1. NiSi2(110) contact to single-layer WSi2N4: ML-r2SCAN+rVV10 with HSE06 band edges (remark: this method failed a lab check) n-type barrier height 1.58 eV
2. monolayer SnS on 1T-TaS2: ML-r2SCAN+rVV10 with HSE06 band edges (remark: this method failed a lab check) n-type barrier height 1.80 eV
3. TaSe2 contact to single-layer TiS3: ML-r2SCAN+rVV10 with HSE06 band edges (remark: this method failed a lab check) n-type barrier height 0.79 eV
4. monolayer α-In2Se3 (tetrahedral In down) on Co(10-10): ML-r2SCAN+rVV10 with HSE06 band edges (remark: this method failed a lab check) n-type barrier height 0.20 eV
5. Tl(10-10) contact to single-layer MoSi2N4: ML-r2SCAN+rVV10 with HSE06 band edges (remark: this method failed a lab check) n-type barrier height 0.08 eV
6. Mo(111) contact to single-layer PtS2: ML-r2SCAN+rVV10 with HSE06 band edges (remark: this method failed a lab check) n-type barrier height 1.74 eV
7. NiSi2(111) contact to single-layer PdS2: ML-r2SCAN+rVV10 with HSE06 band edges (remark: this method failed a lab check) n-type barrier height 0.69 eV
8. Cu(111) contact to single-layer antimonene: ML-r2SCAN+rVV10 with HSE06 band edges (remark: this method failed a lab check) n-type barrier height 0.69 eV
9. Mg(0001) contact to single-layer PdSe2: ML-r2SCAN+rVV10 with HSE06 band edges (remark: this method failed a lab check) n-type barrier height 0.91 eV
10. Pd(110) contact to single-layer arsenene: ML-r2SCAN+rVV10 with HSE06 band edges (remark: this method failed a lab check) n-type barrier height 0.98 eV
11. TiS2 contact to single-layer BiOCl: ML-r2SCAN+rVV10 with HSE06 band edges (remark: this method failed a lab check) n-type barrier height 1.27 eV
12. Al(110) contact to single-layer SnO: ML-r2SCAN+rVV10 with HSE06 band edges (remark: this method failed a lab check) n-type barrier height 1.63 eV
13. Cu3Au(111) contact to single-layer SnO: ML-r2SCAN+rVV10 with HSE06 band edges (remark: this method failed a lab check) n-type barrier height 1.48 eV
14. NiAl(110) contact to single-layer arsenene: ML-r2SCAN+rVV10 with HSE06 band edges (remark: this method failed a lab check) n-type barrier height 0.66 eV
15. NbSe2 contact to single-layer WSe2: ML-r2SCAN+rVV10 with HSE06 band edges (remark: this method failed a lab check) n-type barrier height 1.85 eV
16. NiAl(110) contact to single-layer MoTe2: ML-r2SCAN+rVV10 with HSE06 band edges (remark: this method failed a lab check) n-type barrier height 0.54 eV
17. monolayer GeS on TiN(100): ML-r2SCAN+rVV10 with HSE06 band edges (remark: this method failed a lab check) n-type barrier height 0.29 eV
18. WSi2(110) contact to single-layer GaS: ML-r2SCAN+rVV10 with HSE06 band edges (remark: this method failed a lab check) n-type barrier height 0.59 eV
19. TaC(100) contact to single-layer SnS: ML-r2SCAN+rVV10 with HSE06 band edges (remark: this method failed a lab check) n-type barrier height 0.54 eV
20. Ir(110) contact to single-layer arsenene: ML-r2SCAN+rVV10 with HSE06 band edges (remark: this method failed a lab check) n-type barrier height 0.93 eV
21. In(101) contact to single-layer WS2: ML-r2SCAN+rVV10 with HSE06 band edges (remark: this method failed a lab check) n-type barrier height 0.35 eV
22. Mo(110) contact to single-layer h-BN: ML-r2SCAN+rVV10 with HSE06 band edges (remark: this method failed a lab check) n-type barrier height 2.07 eV
23. monolayer BiOCl on Re(10-10): ML-r2SCAN+rVV10 with HSE06 band edges (remark: this method failed a lab check) n-type barrier height -0.33 eV
24. monolayer GaS on TaN(100): ML-r2SCAN+rVV10 with HSE06 band edges (remark: this method failed a lab check) n-type barrier height 0.68 eV